Machine-learning estimates, not calculations

{"compound": "monoclinic HfO2", "system": "nearest-neighbor pair of a Mn atom at an interstitial site and Nb replacing a Hf atom", "method": "ML-HSE06", "binding energy (positive if they attract) (between neutral defects) [eV]": 0.45}